Surrogate-model predictions

Task: estimate the ML-estimated r2SCAN+rVV10 result for β-Co(111) covered by ZrNi3(0001).
Answer: ideal work of separation (W_sep) 4.09 J/m2

Q: What does ML-estimated r2SCAN+rVV10 give for LiGa(111) covered by ZrB12(100)?
A: The ideal work of separation (W_sep) is 2.21 J/m2.

Q: What does ML-estimated r2SCAN+rVV10 give for AgAuF4(101) covered by CaGe2O5(010)?
A: The ideal work of separation (W_sep) is 1.06 J/m2.

Task: estimate the ML-estimated r2SCAN+rVV10 result for PtO2(110) covered by TiAlN2(001) [rock salt (100)] (remark: this method failed a lab check: work of separation).
Answer: ideal work of separation (W_sep) 4.55 J/m2

Task: estimate the ML-estimated r2SCAN+rVV10 result for Ni(111) on PtSi(011) (MnP structure) (remark: this method has passed no lab check, and failed one on pairs that react).
Answer: separation work 3.57 J/m2

Q: What does ML-estimated r2SCAN+rVV10 give for GeSe(100) covered by Be(0001) (remark: this method failed a lab check: work of separation)?
A: The ideal work of separation (W_sep) is 0.57 J/m2.

Task: estimate the ML-estimated r2SCAN+rVV10 result for PdP2O6(010) covered by LiGa(110) (remark: this method failed a lab check: work of separation).
Answer: ideal work of separation (W_sep) 1.43 J/m2

Q: What does ML-estimated r2SCAN+rVV10 give for Co3O4(110) covered by SrSnO3(001)?
A: The ideal work of separation (W_sep) is 2.61 J/m2.